Rough figures, taken from calculations and perturbed at random

{"compound": "α-Al2O3", "system": "nearest-neighbour pair of one Mg atom in place of a host Al atom and the Cl-on-O substitution", "method": "approximate HSE06", "remark": "Cl_O–Mg_Al(-2) has rearranged away from the named sites; the host may rearrange around Cl_O–Mg_Al(-2); at or just beyond a band edge in HSE06", "depth of the 0/-2 level below the CBM [eV]": -0.48}